- RuSi4P4 in P1, triclinic, missing phosphorus atom: ML-HSE06 (remark: further charges may be stable) (0/-) defect level above the top of the valence band 1.22 eV
- MgGeAsP in Cc, monoclinic, sulfur-on-germanium substitution: ML-r2SCAN with HSE06 band edges (remark: further charges may be stable) (0/-) defect level above the top of the valence band 1.54 eV
- Ca2TiO4 in Pnma, orthorhombic, iron-on-titanium substitution: ML-r2SCAN with HSE06 band edges (remark: further charges may be stable) (0/-) defect level above the top of the valence band 3.09 eV
- Sc2Si2O7 in Fd-3m, Zn on Sc's site: ML-HSE06 (remark: further charges may be stable) (0/-) defect level above the top of the valence band 0.51 eV